Estimated by a model fitted to DFT

surrogate DFT-HSE06 predicts that the (As_{Ga}–N_{O}) defect complex in monoclinic gallium sesquioxide has a pairing energy ((As_{Ga}-N_{O}) (q = +1) formed from As_{Ga} (q = +2) + N_{O} (q = -1), > 0 is attractive) of 1.86 eV. surrogate DFT-HSE06 gives the (Coᵢ–Nᵢ) defect complex in 4H-carborundum in No. 186 a pairing energy (EF = Ev + Eg/2, > 0 is attractive) of 1.41 eV. ML-predicted DFT-HSE06 predicts that interstitial O complexed with interstitial vanadium in diamond cubic elemental silicon in No. 227 has a pairing energy (p-type limit, EF = Ev, > 0 is attractive) of 0.58 eV. surrogate DFT-HSE06 predicts that the (Ag_{Hf}–Zr_{Hf}) defect complex in m-hafnium(IV) oxide has a pairing energy ((Ag_{Hf}-Zr_{Hf}) (q = -2) formed from Ag_{Hf} (q = -2) + Zr_{Hf} (q = 0), > 0 is attractive) of 0.09 eV.